{"formula": "BaLiPO₄", "sg": "P31c, trigonal", "xc": "ML-r2SCAN meta-GGA", "electronic contribution to the dielectric constant": 2.71}
{"formula": "ZnGeAsP", "sg": "Cc", "case": "Li on Zn's site, in the growth that favours it most", "xc": "ML-r2SCAN with HSE06 band edges", "remark": "further charges may be stable", "defect formation energy with E_F halfway between the VBM and CBM [eV]": 0.25}
{"formula": "non-crystalline Si₁₃Y₁₀.₉Ta₉.₂Ti₁O₆₂.₅N₃.₃", "xc": "ML-r2SCAN meta-GGA", "remark": "a learned potential made the glass", "estimated band gap including tail states [eV]": 3.47}
{"formula": "Mn₅Ge₂ (021) surface", "sg": "Ibam, orthorhombic", "xc": "ML-r2SCAN meta-GGA", "surface energy per unit area [J/m^2]": 1.30}
{"formula": "ordered Sr₀.₈₇₅Ca₀.₁₂₅RuF₆", "sg": "P1̄, triclinic", "xc": "ML-r2SCAN meta-GGA", "electronic contribution to the dielectric constant": 2.82}
{"formula": "NiAs₂/AlGaN₂(0001̄) interface", "xc": "ML-r2SCAN meta-GGA", "specific interfacial energy [J/m^2]": 2.18}
{"formula": "ZnCo3Bi4Se4O12", "sg": "Cc", "xc": "ML-r2SCAN+U", "bulk modulus K [GPa]": 52}
{"formula": "Li2HfN2", "sg": "I4/mmm", "case": "P on N's site", "xc": "ML-r2SCAN with HSE06 band edges", "remark": "further charges may be stable", "(+/0) defect level above the top of the valence band [eV]": 0.47}
{"formula": "FeKTe₂", "sg": "C2/c, monoclinic", "xc": "ML-r2SCAN+rVV10", "bulk modulus K [GPa]": 19.0}
{"formula": "ordered W₀.₇₅Mo₀.₂₅Se₁.₅S₀.₅", "sg": "P3m1, trigonal", "xc": "ML-r2SCAN and r2SCAN+rVV10", "electronic contribution to the dielectric constant": 11.9}
{"formula": "Zn₃PdPt₂", "sg": "P3̄m1, trigonal", "xc": "ML-r2SCAN meta-GGA", "plasma frequency ω_p [eV]": 6.56}
{"formula": "Pt₂OsMo₁₅In₂Mg", "sg": "P4mm, tetragonal", "case": "neutral Vac_{Pt}, Pt-rich", "xc": "ML-r2SCAN meta-GGA", "formation energy E_f [eV]": 2.59}
{"formula": "MgNaP", "sg": "P6₃mc, hexagonal", "case": "for T = 300 K", "xc": "ML-r2SCAN meta-GGA", "isotopically pure lattice thermal conductivity [W/m·K]": 3.9}
{"formula": "Au₂Pd₆IrAg₄La₂", "sg": "P31m, trigonal", "xc": "ML-r2SCAN meta-GGA", "shear elastic modulus [GPa]": 39.1}
{"formula": "InS", "sg": "R3̄m, rhombohedral", "xc": "ML-r2SCAN+rVV10", "κ_L (avg., isotopically pure, 300 K, r2SCAN-BTE) [W/m·K]": 10.6}
{"formula": "non-crystalline Al₂₂.₈Si₇.₆Ta₅.₈O₆₃.₈", "xc": "ML-r2SCAN with HSE06's shift", "remark": "a learned potential made the glass; this method failed a lab check", "estimated Tauc bandgap E_g [eV]": 5.22}
{"formula": "Pa₃Tm₂As₅", "sg": "P2₁/m, monoclinic", "xc": "ML-HSE06 hybrid DFT", "remark": "4f levels left out", "estimated band gap [eV]": 0.00}
{"formula": "LaMgAg2In2", "sg": "P-3m1", "case": "(10-12) surface", "xc": "ML-r2SCAN meta-GGA", "surface energy per unit area [J/m^2]": 0.86}
{"formula": "amorphous Zn62Sb38 oxide", "xc": "ML-r2SCAN+rVV10", "remark": "a learned potential made the glass", "Young modulus [GPa]": 93}
{"formula": "RaFe₂V₄O₁₄", "sg": "P6₃mc, hexagonal", "xc": "ML-r2SCAN+U and HSE06", "total (electronic + ionic) dielectric constant": 12.8}
{"formula": "TaAl₃/InAs(001) interface", "xc": "ML-r2SCAN with HSE06 band edges", "remark": "this method failed a lab check", "electron injection barrier [eV]": -0.48}
{"formula": "interface of Ba₀.₅Sr₀.₅TiO₃ with Ba₀.₅Pb₀.₅Zr₀.₇₅Ge₀.₂₅O₃ grown on K₀.₅Ag₀.₅TaO₃(001)", "xc": "an ML model of a dielectric-dependent hybrid+SOC", "remark": "this method failed a lab check", "valence band offset E_v(Ba₀.₅Sr₀.₅TiO₃) − E_v(Ba₀.₅Pb₀.₅Zr₀.₇₅Ge₀.₂₅O₃) [eV]": -0.40}
{"formula": "Sc₆CSe₃S₂", "sg": "C2/m, monoclinic", "xc": "ML-r2SCAN meta-GGA", "plasma frequency ω_p [eV]": 3.20}
{"formula": "BiOBr(001) on top of SrSi₆N₈(100)", "xc": "ML-r2SCAN+rVV10 with HSE06 band edges", "valence band offset E_v(BiOBr) − E_v(SrSi₆N₈) [eV]": -0.71}